Rough figures, taken from calculations and perturbed at random

Q: What does approximate HSE06 give for H at an interstitial site immediately neighbouring Ta substituting for Sn in rutile SnO2?
A: The binding energy (positive if they attract) (between neutral defects) is -0.09 eV.

Q: What does approximate HSE06 give for In on Zn's site next to S on O's site in wurtzite ZnO?
A: The binding energy in the neutral charge state is -0.28 eV.

Q: What does approximate HSE06 give for one B atom in place of a host Si atom adjacent to F at a site normally held by O in alpha-quartz SiO2 in P3221 (remark: the host may rearrange around F_O(0))?
A: The charge-neutral pair binding energy is 7.17 eV.

Q: What does approximate HSE06 give for substitutional Si on the Ga site adjacent to an empty P lattice site in zinc-blende GaP (remark: Si_Ga–v_P can rearrange into a lower defect; v_P(-3) can rearrange into a lower defect; v_P can rearrange into a lower defect; a lower state of v_P(-3) may be missing)?
A: The binding energy (positive if they attract) (Fermi level at the conduction band's bottom) is 1.23 eV.